Properties predicted by machine learning for materials that may not exist (not calculations).

* monoclinic Ba3Cr2O9 (C2/c, no. 15), N substitutional on O, under the most favorable growth conditions for the defect: ML-r2SCAN with HSE06 band edges (remark: further charges may be stable) formation energy with Fermi level in mid gap 3.19 eV
* trigonal KYMg2S4 (P-3m1, no. 164), S-site vacancy, under the most favorable growth conditions for the defect: ML-r2SCAN+rVV10 with HSE06 band edges (remark: further charges may be stable) formation energy with Fermi level in mid gap 0.28 eV
* tetragonal Al2MoO6 (P42/mnm, no. 136), Pd substitutional on Mo, under the most favorable growth conditions for the defect: ML-r2SCAN with HSE06 band edges (remark: further charges may be stable) formation energy with Fermi level in mid gap 3.47 eV
* monoclinic O4C (Cm, no. 8), P substitutional on C, under the most favorable growth conditions for the defect: ML-r2SCAN with HSE06 band edges (remark: further charges may be stable) formation energy with Fermi level in mid gap 2.28 eV
* monoclinic GaAl7N8 (Cm, no. 8), Si substitutional on Ga, under the most favorable growth conditions for the defect: ML-r2SCAN with HSE06 band edges (remark: further charges may be stable) formation energy with Fermi level in mid gap -0.27 eV
* cubic Mg3CdTe4 (P-43m, no. 215), As substitutional on Te, under the most favorable growth conditions for the defect: ML-r2SCAN+rVV10 with HSE06 band edges (remark: further charges may be stable) formation energy with Fermi level in mid gap 0.82 eV
* tetragonal Ba4Al4ZnCdP8 (I4mm, no. 107), N substitutional on P, under the most favorable growth conditions for the defect: ML-r2SCAN+rVV10 with HSE06 band edges (remark: further charges may be stable) formation energy with Fermi level in mid gap 1.65 eV
* hexagonal Sr3Nb6Ge4O26 (P-62m, no. 189), Cl substitutional on O, under the most favorable growth conditions for the defect: ML-r2SCAN with HSE06 band edges (remark: further charges may be stable) formation energy with Fermi level in mid gap 0.03 eV
* CsScMo2O8 (P-3m1), Sr on Cs's site, in the growth that favours it most: ML-r2SCAN with HSE06 band edges (remark: further charges may be stable) formation energy with Fermi level in mid gap 0.01 eV
* Mg8Ge8As12P3N (C2), interstitial Te, in the growth that favours it most: ML-r2SCAN with HSE06 band edges (remark: further charges may be stable) formation energy with Fermi level in mid gap 3.13 eV
* triclinic In2TeSe4 (P-1, no. 2), Mn substitutional on In: an ML model of the study of a defect (r2SCAN+rVV10, against HSE06's band edges) (remark: further charges may be stable) defect's formation energy in mid-gap, under the growth that favours it 0.20 eV
* orthorhombic Cu2HgGeS4 (Pmn21, no. 31), interstitial H atom: an ML model of the study of a defect (r2SCAN, against HSE06's band edges) (remark: further charges may be stable) defect's formation energy in mid-gap, under the growth that favours it 1.38 eV